Machine-learning estimates, not calculations

We ran ML-HSE06 on the Lu_Hf-V_Hf pair in monoclinic HfO2 and found that its complex binding energy with E_F at the host's own trapped hole's level is 0.09 eV.